Estimates from a network trained on simulations (not simulated directly):

## Nb4Tc [No. 87]
ML-r2SCAN, quasi-harmonic to first order results
r²SCAN orientation-averaged coefficient of linear thermal expansion at room temperature: 6 ×10⁻⁶ K⁻¹

## K7Zn4InSe8 [No. 6], barium at the potassium position
ML-DFT-HSE06 results
remark: further charges may be stable
donor level (+/0) above Ev: 2.2 eV

## (100) KZnBr3·2H2O surface [No. 14]
ML-DFT-r2SCAN results
ionization energy: 6.7 eV

## film of tetragonal TiAlN2 (001) [rock salt (100)] on tetragonal SnO (001)
ML-r2SCAN+rVV10 with HSE06 band edges results
remark: this method failed a lab check
n-type Schottky barrier: -0.3 eV

## Au2Cr3Hf4Si3O24 [P1], Si migration by the interstitial mechanism, charge: -1, path: the easiest
ML-HSE06 on a learned potential's paths results
activation energy for migration: 1.7 eV

## (010) ErCu3Ge7W6 surface [No. 2]
ML-RPBE results
ΔE_H (RPBE): -0.4 eV

## Mg2Mn3Al10Se20 [No. 25]
ML-r2SCAN+rVV10 results
mean linear CTE at room temperature: 7 ×10⁻⁶ K⁻¹

## Er2SiTe4S [No. 64]
ML-DFT-HSE06 results
remark: 4f levels left out
predicted energy gap: 1.2 eV

## Mo0.58Y0.18Ge0.14Zr0.1 glass
ML-DFT-r2SCAN results
remark: a learned potential made the glass; the modulus is about 15% above a fully relaxed glass's
E: 105 GPa

## Ba3GaSb3 [No. 64], missing antimony atom
ML-r2SCAN with HSE06 band edges results
remark: further charges may be stable
acceptor level (0/−) above Ev: 0.7 eV

## CsGdCdS3 [Cmcm]
ML-r2SCAN+rVV10 results
conduction-band effective mass: 2.0 m0

## Sn [I41/amd], dilute Au solute
ML-DFT-r2SCAN results
solution enthalpy referenced to the pure solute element: 0.1 eV

## amorphous Te0.34Se0.3Ge0.25Si0.07Sb0.04
an ML model of a learned potential results
mass density (ρ): 4.7 g/cm^3

## Sr3Ga2P4 [No. 15], gallium-on-strontium antisite defect
ML-DD-RSH-CAM results
remark: further charges may be stable
donor level (+/0) above Ev: 0.7 eV

## 1L WSe2 contacted by Hf (0001)
ML-r2SCAN+rVV10 results
unrelaxed interfacial cleavage energy: 1.7 J m⁻²

## (130) CaYAgSe3 surface [No. 63], from the bulk band edges
ML-r2SCAN+rVV10 results
ionization energy: 4.7 eV